Estimates, from a fitted model

Columns: ML-estimated fundamental gap [electron volts]; ML-estimated thermal conductivity [W/(m K)]; ML-estimated coefficient of linear thermal expansion [10⁻⁶/K]; ML-estimated average atomic volume [Å³/atom]; ML-estimated shear modulus [GPa]
Li0.6Ag0.4Cl, 4.51, 0.88, 35.5, 19.42, 10.8
Rb2Ga2SiO6, 5.32, 2.29, 13.0, 15.57, 31.2
Fe2V2Te2O11, 2.05, 2.27, 9.7, 12.92, 35.2
VFe(BaO3)2, 1.75, 2.77, 8.7, 14.53, 47.8
As2Se0.98O0.74Te1.159S0.061, 1.19, 0.74, 18.0, 25.1, 13.3
GdV2Yb0.95Dy0.05O8, 3.53, 4.89, 4.2, 13.54, 49.3
Na6In3Ge3SbS16, 2.83, 1.01, 15.6, 24.7, 11.7
Rb3Tl2H3SeS6, 2.09, 0.491, 28.3, 26.1, 6.9
CsLuO2, 4.64, 2.19, 12.6, 17.72, 47.4
Mg0.5Ba0.5LiB3S6, 3.32, 1.75, 16.0, 20.6, 13.9
CsYCdS3, 3.25, 1.16, 17.4, 28.0, 17.5
Mn0.12TePb0.88, 0.42, 1.24, 18.4, 32.3, 21.9
Gd1.99La0.01Be2GeO7, 6.09, 3.62, 7.2, 11.27, 77
Na2In2Te3S, 1.78, 0.70, 21.6, 29.6, 10.5
Sb0.22La0.78SeI, 1.93, 0.56, 18.1, 32.9, 16.0
Ba4Fe1.85Au0.15S4I5, 1.76, 0.80, 18.5, 32.7, 13.6
Cd0.43Ga0.8Sb0.57Te0.2, 0.63, 2.14, 11.6, 27.4, 22.5
La3Sn2BrO7F4, 4.37, 1.89, 12.3, 15.43, 42.5
Ir0.364Rh0.546Se2, 0.66, 3.40, 9.9, 18.58, 49.0
Ca1.8Mg0.2BrN, 3.02, 2.69, 16.2, 20.0, 41.0
B0.22Ga0.78As, 1.54, 10.6, 6.4, 20.5, 54
Mg2HfF8(H2O)6, 7.67, 1.69, 20.5, 8.97, 20.5
Ag2GeO3, 1.96, 1.15, 8.9, 14.25, 17.7
Hg3Ti4S9, 0.85, 0.81, 17.8, 20.7, 22.0
CaH18Cl2O9, 6.77, 1.53, 27.6, 9.54, 12.2
TiAs2O6, 3.23, 2.66, 13.1, 12.96, 33.5
RbLiMoO4, 4.42, 1.69, 28.8, 17.79, 12.1
YbTiTa0.95P0.05O6, 3.82, 2.97, 6.3, 11.80, 80
HgFeSO, 1.57, 2.06, 11.7, 18.50, 21.1
Sm3Ag11Au2S13, 1.44, 0.359, 15.7, 21.1, 16.7
Cs2SnBr0.25Cl5.75, 4.41, 0.70, 40.2, 31.2, 5.5
Pmmn CoBrO, 2.50, 6.1, 17.4, 17.47, 19.4